Properties predicted by machine learning for possibly hypothetical materials (not calculations)

Calculations on LiBi3S5 (space group C2/m) with ML-DFT-r2SCAN yield a me* of 0.3 mₑ.
With ML-r2SCAN+rVV10 with HSE06 band edges, we obtain for R-3m CaCN2 (01-12) deposited on I4/m Ga2Te5 (101) a valence band discontinuity ΔEv (positive if higher in CaCN2) of -1.0 eV.
With ML-r2SCAN+rVV10 with HSE06 band edges, we obtain for single-layer GaSe/As (01-12) (remark: this method failed a lab check) an electron Schottky barrier of 1.1 eV.
With ML-DFT-r2SCAN, we obtain for a (11-20)-oriented Cu3S2 surface (space group R-3m, No. 166) a work function φ of 5.4 eV.
With an ML model of the study of adsorption in HSE06+D4 (starting from r2SCAN+rVV10's structures), we obtain for a (24-1)-oriented Mg3TiWN5 surface (space group Cm, No. 8) an adsorption energy ΔE_H calculated with HSE06+D4 of -0.3 eV.
With ML-DFT-HSE06, we obtain for K on Ba's site in BaGa2Si2O8 (space group C2/c) (remark: further charges may be stable) an acceptor level (0/−) above Ev of 0.7 eV.
With ML-r2SCAN+rVV10, we obtain for a-W–Al–O (23 at.% W, 3.1 at.% Al and 73.8 at.% O) (remark: a learned potential made the glass) an energy of formation from the elements of -2.3 eV atom⁻¹.
With ML-DFT-r2SCAN, we obtain for Al5P3Se3 (space group Pmm2, No. 25) a clamped-ion dielectric permittivity ε(∞) of 6.3.
Calculations on a (102)-oriented Y5ScIn4 surface (space group P4/mmm, No. 123) with ML-RPBE yield an OH adsorption energy using the revised PBE functional of Hammer, Hansen and Nørskov of -2.3 eV.
Calculations on PrTa7Mo3O24 (space group Pnma, No. 62) with ML-DFT-HSE06 yield a clamped-ion dielectric permittivity ε(∞) of 5.6.
Calculations on a (221)-oriented RbTl2Bi surface (space group Fm-3m, No. 225) with ML-r2SCAN+rVV10 yield a work function φ of 2.9 eV.
With ML-r2SCAN+rVV10 with HSE06 band edges, we obtain for single-layer Sb2Te3/VTe2 (remark: this method failed a lab check) an electron Schottky barrier of 0.3 eV.
Calculations on a-La–Ga–Bi–O (27.2 at.% La, 11.2 at.% Ga, 1.6 at.% Bi and 60 at.% O) with ML-DFT-r2SCAN (remark: a learned potential made the glass) yield a static dielectric constant of 23.
With ML-DFT-r2SCAN, we obtain for the (001) surface of YPd2B2C (space group I4/mmm) a work function φ of 4.1 eV.
Calculations on a-HfO2 covered by Rh3Bi with ML-DFT-r2SCAN (remark: a learned potential made the glass; this method failed a lab check) yield an effective metal work function of 4.5 eV.
Calculations on a-Al2O3 covered by Lu, with 2 O/nm² at the interface with ML-DFT-r2SCAN (remark: a learned potential made the glass) yield a rigid work of separation of 4.4 J m⁻².